Output of a DFT surrogate

ML-r²SCAN predicts that Sc4NAs3 [Cmmm] has a shear modulus μ of 66 GPa.
ML-r2SCAN with HSE06 band edges gives a sulfur substitutional on fluorine in rhombohedral AsF₆K [R3̄m] (remark: further charges may be stable) a (1+/0) CTL above the VBM of 3.28 eV.